{"compound": "Au alloyed with N (T = 550 K)", "method": "ML-r2SCAN", "free energy change per solute atom on segregation from the bulk to grain boundaries [eV]": -0.34}